Neural-network predictions for possibly hypothetical materials (not first-principles results)

According to ML-r2SCAN with HSE06 band edges, the NbB/F-terminated diamond(001) interface (remark: this method failed a lab check) has an electron barrier height of 0.94 eV.

According to ML-r2SCAN with HSE06 band edges, the YTe/H-terminated diamond(111) interface (remark: this method failed a lab check) has an electron barrier height of 4.40 eV.

According to ML-r2SCAN with HSE06 band edges, the ZrIr3/InAs(001) interface (remark: this method failed a lab check) has an electron barrier height of -0.34 eV.

According to ML-r2SCAN with HSE06 band edges, the La2Ni3/Ge(111) interface (remark: this method failed a lab check) has an electron barrier height of 0.49 eV.

According to ML-r2SCAN with HSE06 band edges, the TiS/Si(001) interface, with Sb segregation (remark: this method failed a lab check) has an electron barrier height of 0.32 eV.

According to ML-r2SCAN with HSE06 band edges, the WC/Ge(110) interface (remark: this method failed a lab check) has an electron barrier height of 0.46 eV.

At the ML-r2SCAN with HSE06 band edges level, the Ti5Ge3/AlGaN2(10-10) interface (remark: this method failed a lab check) shows an electron barrier height of 1.55 eV.

At the ML-r2SCAN with HSE06 band edges level, the MoPt2Si3/BAs(001) interface (remark: this method failed a lab check) shows an electron barrier height of 1.38 eV.

At the ML-r2SCAN with HSE06 band edges level, the YRh5/SiGe(110) interface (remark: this method failed a lab check) shows an electron barrier height of 0.75 eV.

According to ML-r2SCAN with HSE06 band edges, the PdGa5/GaN(10-10) interface (remark: this method failed a lab check) has an electron barrier height of 1.08 eV.

At the ML-r2SCAN with HSE06 band edges level, the Hf5Si3/Si(111) interface, with Hf segregation (remark: this method failed a lab check) shows an electron barrier height of 0.36 eV.

At the ML-r2SCAN with HSE06 band edges level, the PdBi2/diamond(001) interface (remark: this method failed a lab check) shows an electron barrier height of 4.33 eV.

According to ML-r2SCAN with HSE06 band edges, the IrGa/GaN(0001) interface (remark: this method failed a lab check) has an electron barrier height of 0.99 eV.

At the ML-r2SCAN with HSE06 band edges level, PdH on Si(110) (remark: this method failed a lab check) shows an electron barrier height of 0.60 eV.

According to ML-r2SCAN with HSE06 band edges, the Mo2B/diamond(001) interface (remark: this method failed a lab check) has an electron barrier height of 4.13 eV.

At the ML-r2SCAN with HSE06 band edges level, MgIn on AlGaN2(10-10) (remark: this method failed a lab check) shows an electron barrier height of 1.94 eV.

At the ML-r2SCAN with HSE06 band edges level, Pt3Ga on AlGaAs2(001) (remark: this method failed a lab check) shows an electron barrier height of 0.99 eV.

According to ML-r2SCAN with HSE06 band edges, the ScPt/AlGaN2(000-1) interface (remark: this method failed a lab check) has an electron barrier height of 1.68 eV.

At the ML-r2SCAN with HSE06 band edges level, the ZrIr2/c-BN(110) interface (remark: this method failed a lab check) shows an electron barrier height of 2.91 eV.

According to ML-r2SCAN with HSE06 band edges, the WB2/AlGaN2(10-10) interface (remark: this method failed a lab check) has an electron barrier height of 1.45 eV.

According to ML-r2SCAN with HSE06 band edges, Mo3Os on AlGaAs2(001) (remark: this method failed a lab check) has an electron barrier height of 0.94 eV.

According to ML-r2SCAN with HSE06 band edges, the Pt2Te3/Ge(110) interface (remark: this method failed a lab check) has an electron barrier height of 0.66 eV.

According to ML-r2SCAN with HSE06 band edges, the Ta2Se/CdS(0001) interface (remark: this method failed a lab check) has an electron barrier height of -0.08 eV.

According to ML-r2SCAN with HSE06 band edges, the Zr5Ge3/BeTe(001) interface (remark: this method failed a lab check) has an electron barrier height of 1.63 eV.